Surrogate-model predictions

compound, functional, remark, work of separation [J m-2]
film of iron platinum (001) [P4/mmm] on titanium diantimonide (110) [I4/mcm], estimated r2SCAN+rVV10, -, 3.51
film of bismuth(01-15) [R-3m] on strontium zirconate (100) [Pm-3m], estimated r2SCAN+rVV10, this method failed a lab check: work of separation, 0.45
film of TiRe(111) [Pm-3m] on HoHg(111) [Pm-3m], estimated r2SCAN+rVV10, -, 3.42
Fddd TiSi2(111) on P4/mbm Hf3Si2(111), estimated r2SCAN+rVV10, -, 3.3